# Properties predicted by machine learning for possibly hypothetical materials

| crystal | space group | functional | result |
|---|---|---|---|
| GeSe | Pnma | ML-r2SCAN+D4 | bulk modulus B0 27.3 GPa |
| CaO(100) [Fm-3m] on a CuGaS2(110) [I-42d] substrate | - | ML-r2SCAN+rVV10 with HSE06 band edges | VBO (CaO relative to CuGaS2) -1.44 eV |